Estimates for ideal, clean interfaces

Fm-3m NbC(100)/P42/mmc PtS(101) junction
functional: surrogate r²SCAN+rVV10
remark: this method failed a lab check: work of separation
work per unit area to separate the interface into two free surfaces: 1.45 J/m²

Pm-3m LaZn(110)/Pm-3m SrMg(100) junction
functional: surrogate r²SCAN+rVV10
work per unit area to separate the interface into two free surfaces: 1.49 J/m²

NbB(111) (CrB structure)–Zr(0001) interface
functional: surrogate r²SCAN+rVV10
remark: this method has passed no lab check, and failed one on pairs that react
reversible work per unit area to separate the interface into two free surfaces: 4.53 J/m²

Pm-3m LuPd(100)/Fm-3m LaS(100) junction
functional: surrogate r²SCAN+rVV10
work per unit area to separate the interface into two free surfaces: 1.53 J/m²

R-3c Ti2O3(01-12)/Im-3m Fe(110) junction
functional: surrogate r²SCAN+rVV10
work per unit area to separate the interface into two free surfaces: 2.9 J/m²

I-43d Sc4C3(110) on I-42d CuGaS2(110)
functional: surrogate r²SCAN+rVV10
work per unit area to separate the interface into two free surfaces: 2.44 J/m²

R-3m CdCl2(0001)/R-3m TlErS2(0001) junction
functional: surrogate r²SCAN+rVV10
work per unit area to separate the interface into two free surfaces: 0.18 J/m²

Pm-3m CuAu3(100)/P42/mnm CoGa3(100) junction
functional: surrogate r²SCAN+rVV10
work per unit area to separate the interface into two free surfaces: 2.8 J/m²

Pm-3m RuAl(100) on R-3 CrI3(0001)
functional: surrogate r²SCAN+rVV10
remark: this method failed a lab check: work of separation
work per unit area to separate the interface into two free surfaces: 1.72 J/m²

Fm-3m Cu(111) on P42/mnm FeF2(001)
functional: surrogate r²SCAN+rVV10
remark: this method failed a lab check: work of separation
work per unit area to separate the interface into two free surfaces: 1.16 J/m²

I4/mcm Hf2Si(101)/R-3m NiBr2(0001) junction
functional: surrogate r²SCAN+rVV10
remark: this method failed a lab check: work of separation
work per unit area to separate the interface into two free surfaces: 0.59 J/m²

SrVO3(110) (cubic perovskite structure)–Pb(111) interface
functional: surrogate r²SCAN+rVV10
remark: this method has passed no lab check, and failed one on pairs that react
reversible work per unit area to separate the interface into two free surfaces: 0.51 J/m²

Pnma NiSi(111)/Pm-3m RuAl(110) junction
functional: surrogate r²SCAN+rVV10
work per unit area to separate the interface into two free surfaces: 4.4 J/m²

P6/mmm AlB2(0001)/Fm-3m TaN(100) junction
functional: surrogate r²SCAN+rVV10
work per unit area to separate the interface into two free surfaces: 3.38 J/m²

R-3m Bi(0001)/R-3m KNdS2(10-11) junction
functional: surrogate r²SCAN+rVV10
remark: this method failed a lab check: work of separation
work per unit area to separate the interface into two free surfaces: 0.25 J/m²

Pm-3m ScAl3(111)/Pn-3m Cu2O(111) junction
functional: surrogate r²SCAN+rVV10
remark: this method failed a lab check: work of separation
work per unit area to separate the interface into two free surfaces: 3.76 J/m²